Surrogate-model predictions

crystal	space group	system	method	remark	result
indium gallium zinc oxide InGaZnO$_{4}$	P2/m	Fe–Y defect pair (Fe$_\text{In}$–Y$_\text{Ga}$), an ordered alloy	ML-estimated HSE06 hybrid DFT	shallow levels aren't counted	(0/-) CTL above the VBM 2.58 eV
monoclinic HfO$_{2}$	-	I–Be defect pair (I$_\text{O}$–Be$_\text{i}$)	estimated HSE06 hybrid DFT	shallow levels aren't counted	(3+/+) CTL above the VBM 3.99 eV
wurtzite AlN	-	C–Cl defect pair (C$_\text{N}$–Cl$_\text{N}$)	ML-estimated HSE06 hybrid DFT	shallow levels aren't counted	(+/-) CTL above the VBM 5.23 eV
HfSiO$_{4}$	I4$_{1}$/amd	Na–Y defect pair (Na$_\text{Hf}$–Y$_\text{Hf}$)	estimated HSE06 hybrid DFT	shallow levels aren't counted	(2-/4-) CTL above the VBM 2.01 eV
3C-SiC	F-43m	Al on C's site next to N on C's site	estimated HSE06 hybrid DFT	shallow levels aren't counted	(+/0) CTL above the VBM 0.93 eV
diamond cubic Si	Fd-3m	Al on Si's site next to Au on Si's site	ML-predicted HSE06 hybrid DFT	shallow levels aren't counted	(0/-) CTL above the VBM 0.61 eV
hexagonal La$_{2}$O$_{3}$	-	Mn–Be defect pair (Mn$_\text{La}$–Be$_\text{i}$)	estimated HSE06 hybrid DFT	shallow levels aren't counted	(2+/+) CTL above the VBM 2.21 eV
CaF2	Fm-3m	Ta on Ca's site next to Zr on Ca's site	ML-HSE06 hybrid DFT	shallow levels aren't counted	(2+/+) CTL above the VBM 7.17 eV
monoclinic ZrO$_{2}$	-	Mg–Ni defect pair (Mg$_\text{Zr}$–Ni$_\text{i}$)	ML-HSE06 hybrid DFT	shallow levels aren't counted	(2+/+) CTL above the VBM 0.67 eV
alpha-quartz SiO2	P3221	P on O's site next to interstitial Fe	surrogate HSE06 hybrid DFT	shallow levels aren't counted	(+/0) CTL above the VBM 3.83 eV
alpha-Al$_{2}$O$_{3}$	R$\bar{3}$c	Se–Zr defect pair (Se$_\text{O}$–Zr$_\text{Al}$)	ML-HSE06 hybrid DFT	shallow levels aren't counted	(-/2-) CTL above the VBM 7.98 eV
alpha-quartz GeO$_{2}$	P3$_{1}$21	complex of a Ga dopant on a Ge site and vanadium at an interstitial site	surrogate HSE06 hybrid DFT	shallow levels aren't counted	(+/0) CTL above the VBM 4.05 eV
cubic diamond (C)	-	Mg–Li defect pair (Mg$_\text{C}$–Li$_\text{i}$)	estimated HSE06 hybrid DFT	shallow levels aren't counted	(0/-) CTL above the VBM 2.11 eV
zinc-blende GaAs	-	Cr–Li defect pair (Cr$_\text{i}$–Li$_\text{i}$)	ML-HSE06 hybrid DFT	shallow levels aren't counted	(2+/+) CTL above the VBM 0.61 eV
HfZrO4	Pc	interstitial Cu next to interstitial O, an ordered alloy	ML-predicted HSE06 hybrid DFT	shallow levels aren't counted	(0/-) CTL above the VBM 2.71 eV
rutile SnO$_{2}$	-	Cd–Nb defect pair (Cd$_\text{Sn}$–Nb$_\text{Sn}$)	ML-predicted HSE06 hybrid DFT	shallow levels aren't counted	(+/0) CTL above the VBM 0.4 eV
beta-Ga2O3	C2/m	Ga on O's site next to In on Ga's site	surrogate HSE06 hybrid DFT	shallow levels aren't counted	(+/0) CTL above the VBM 3.08 eV
diamond-cubic Ge	-	Sr–H defect pair (Sr$_\text{Ge}$–H$_\text{i}$)	estimated HSE06 hybrid DFT	shallow levels aren't counted	(0/-) CTL above the VBM 0.29 eV
bixbyite In$_{2}$O$_{3}$	Ia$\bar{3}$	C–Se defect pair (C$_\text{O}$–Se$_\text{O}$)	ML-predicted HSE06 hybrid DFT	shallow levels aren't counted	(8+/6+) CTL above the VBM 0.03 eV
sinoite (Si$_{2}$N$_{2}$O)	-	As–vacancy defect pair (As$_\text{O}$–V$_\text{O}$)	ML-estimated HSE06 hybrid DFT	shallow levels aren't counted	(2-/3-) CTL above the VBM 6.5 eV
zircon-type ZrSiO$_{4}$	-	C–P defect pair (C$_\text{O}$–P$_\text{Si}$)	ML-HSE06 hybrid DFT	shallow levels aren't counted	(-/3-) CTL above the VBM 6.41 eV
alpha-SnO	P4/nmm	Si on Sn's site next to a vacancy of O	surrogate HSE06 hybrid DFT	shallow levels aren't counted	(2+/0) CTL above the VBM 0.38 eV
CuAu-I ordered InGaAs2	P-4m2	Mg on Ga's site next to Mg on In's site, an ordered alloy	surrogate HSE06 hybrid DFT	shallow levels aren't counted	(-/2-) CTL above the VBM 0.23 eV
zinc-blende InP	-	As–Co defect pair (As$_\text{In}$–Co$_\text{i}$)	ML-HSE06 hybrid DFT	shallow levels aren't counted	(3+/2+) CTL above the VBM 0.02 eV